Surrogate-model predictions

estimated HSE06 gives a complex of a germanium-on-gallium substitution and nitrogen in an interstitial position (Ge(Ga)–N(i)) in monoclinic gallium(III) oxide a binding energy (positive if they attract) (Ge_Ga(+1) + N_i(+1) → Ge_Ga–N_i(+2)) of -0.43 eV.
surrogate HSE06 gives a complex of an aluminum-on-lanthanum substitution and a manganese-on-lanthanum substitution (Al(La)–Mn(La)) in A-type lanthana a binding energy (positive if they attract) (Al_La(+1) + Mn_La(+1) → Al_La–Mn_La(+2)) of 0.38 eV.
ML-predicted HSE06 predicts that a complex of a boron-on-aluminum substitution and lithium in an interstitial position (B(Al)–Li(i)) in AlN (aluminum nitride) (remark: shallow levels aren't counted) has a transition level below conduction band (+2/+1) of 5.55 eV.
ML-estimated HSE06 gives a complex of a nitrogen-on-oxygen substitution and sodium in an interstitial position (N(O)–Na(i)) in ZnO (zinc(II) oxide) a binding energy (positive if they attract) (N_O(-1) + Na_i(+1) → N_O–Na_i(0)) of 0.67 eV.
ML-HSE06 predicts that a complex of a boron-on-hafnium substitution and a calcium-on-hafnium substitution (B(Hf)–Ca(Hf)) in orthorhombic HfO2 (hafnia) in Pca2_1, No. 29 (remark: shallow levels aren't counted) has a transition level above valence band (-4/-5) of 5.8 eV.
ML-estimated HSE06 predicts that a complex of a gallium-on-germanium substitution and a gallium-on-oxygen substitution (Ga(Ge)–Ga(O)) in rutile germania (remark: shallow levels aren't counted) has a transition level below conduction band (-1/-2) of 0.39 eV.
ML-HSE06 predicts that a complex of a germanium substitutional and a ruthenium substitutional (Ge(Si)–Ru(Si)) in Si (silicon) (remark: shallow levels aren't counted) has a transition level above valence band (+1/0) of 0.84 eV.
ML-predicted HSE06 gives a complex of a silicon-on-oxygen substitution and copper in an interstitial position (Si(O)–Cu(i)) in monoclinic zirconium dioxide in P2_1/c, No. 14 a binding energy (positive if they attract) (between neutral defects) of 2.79 eV.
ML-HSE06 gives a complex of a tin-on-carbon substitution and oxygen in an interstitial position (Sn(C)–O(i)) in 4H-silicon carbide (remark: shallow levels aren't counted) a transition level below conduction band (0/-2) of 0.69 eV.
estimated HSE06 gives Hf on In's site next to Si on In's site in InGaZnO4 in P2/m (an ordered alloy) a binding energy (positive if they attract) (Hf_In(+1) + Si_In(+1) → Hf_In–Si_In(+2)) of -0.04 eV.
ML-estimated HSE06 predicts that migration of the hafnium interstitial in ordered zinc-blende InGaAs2 (neutral charge state) has a migration barrier of 1.14 eV.
ML-HSE06 gives a complex of a carbon-on-silicon substitution and a tin-on-silicon substitution (C(Si)–Sn(Si)) in tetragonal HfSiO4 (hafnium orthosilicate) in I4_1/amd, No. 141 a binding energy (positive if they attract) (C_Si(+1) + Sn_Si(0) → C_Si–Sn_Si(+1)) of 0.41 eV.